ML-DFT-r2SCAN predicts that Cr6N (No. 12) has a formation energy of -0.10 eV/atom.

ML-DFT-r2SCAN predicts that Sr3Ag2Ga2Si4 (No. 71) has a formation energy of -0.45 eV/atom.

ML-r2SCAN+rVV10 gives Tl3VSe4 (No. 217) a formation energy of -0.63 eV/atom.

ML-r2SCAN+rVV10 gives Na3ScSe3 (Imm2) a formation energy of -1.50 eV/atom.

ML-DFT-r2SCAN gives SrCa3H6Br2 (P4mm) a formation energy of -1.10 eV/atom.

ML-DFT-r2SCAN gives Sc5Ni4In (P4/mmm) a formation energy of -0.48 eV/atom.

ML-DFT-r2SCAN gives La3InSe6 (No. 52) a formation energy of -1.92 eV/atom.

ML-DFT-r2SCAN predicts that BaMg4Si2 (Cmmm) has a formation energy of -0.25 eV/atom.

ML-DFT-r2SCAN gives Cu2Pd5Al (No. 55) a formation energy of -0.40 eV/atom.

ML-DFT-r2SCAN predicts that Sr2Ge3 (Cmcm) has a formation energy of -0.57 eV/atom.

ML-DFT-r2SCAN predicts that Sr2LaScGe2 (No. 189) has a formation energy of -0.63 eV/atom.

ML-DFT-r2SCAN predicts that Zr2SiSe (No. 194) has a formation energy of -1.25 eV/atom.